Machine-learning estimates, not calculations

compound  functional  remark  W_sep [J/m2]
Cmcm YSi(111) on Pm-3m TiIr3(100)  ML-r2SCAN+rVV10  -  4.34
film of orthorhombic NiSi(111) on cubic TbMg(100)  ML-r2SCAN+rVV10  -  3.5
Imm2 Cu2GeTe3(010) on P31c Ge3N4(10-10)  ML-r2SCAN+rVV10  this method failed a lab check: work of separation  1.11
film of cubic TiRe(110) on tetragonal Ba2ZrO4(001)  ML-r2SCAN+rVV10  this method failed a lab check: work of separation  1.13
Pm-3m FeNi3(110) on Pnma Ni3B(010)  ML-r2SCAN+rVV10  -  4.7
film of hexagonal Zr5Al3C(10-10) on orthorhombic YScO3(100)  ML-r2SCAN+rVV10  this method failed a lab check: work of separation  1.95
film of tetragonal RuO2(110) on orthorhombic ScGe2(001)  ML-r2SCAN+rVV10  -  2.8
Cmcm ScSi(010) on Im-3m Nb(111)  ML-r2SCAN+rVV10  -  3.04
Mg(0001) on ScN(001) (rock salt structure)  ML-r2SCAN+rVV10  this method failed its lab check  0.97
Ce(001) on Nb2C(0001) (anti-CdI2 structure)  ML-r2SCAN+rVV10  this method has passed no lab check, and failed one on pairs that react  3.29
P21/c Pd7Se2(10-1) on C2/m Ta2Te3(20-1)  ML-r2SCAN+rVV10  -  1.11
film of cubic TbHg(110) on monoclinic TiO(001)  ML-r2SCAN+rVV10  -  2.48